Sc4Ni3Ga [Pmm2] | ML-r2SCAN | maximum ρλ over the transport axes: 39.8 ×10⁻¹⁶ Ω m²
Ba-Hg-Ni compound Ba5Hg4Ni [P4/mmm, No. 123] | ML-r2SCAN | maximum ρλ over the transport axes: 27.0 ×10⁻¹⁶ Ω m²
yttrium nickel aluminum germanide Y2NiAlGe5 [Amm2, No. 38] | ML-r2SCAN | maximum ρλ over the transport axes: 65 ×10⁻¹⁶ Ω m²
Sr2PtAu [Amm2] | ML-r2SCAN | maximum ρλ over the transport axes: 30.9 ×10⁻¹⁶ Ω m²